Properties predicted by machine learning for known or invented materials (not calculations)

At the ML-r2SCAN+rVV10 level, the (110) surface of BaLuYSn2Se in I-4m2 shows a work function Φ of 3.39 eV.
At the ML-DFT-r2SCAN level, La2CrIrO8 (001) in Cmmm shows a work function Φ of 5.03 eV.
At the ML-DFT-PBEsol level, FeCuGe (130) in Pbcm shows a work function Φ of 4.73 eV.
At the ML-DFT-r2SCAN level, Dy2Ga4Fe6Cu7 (111) in Fm-3m shows a work function Φ of 3.94 eV.